* Ti8AlSb2 (C2/m, no. 12), (3 1 -3)-oriented surface: ML-DFT (r2SCAN) work function 3.99 eV
* FeCo (Fd-3m, no. 227), (1 0 0)-oriented surface: ML-DFT (r2SCAN) work function 3.96 eV